Approximate values from a learned model for real and hypothetical materials

Sc-Ni-In compound ScNiIn (#189); ML-r²SCAN; largest intraband plasma frequency 4.71 eV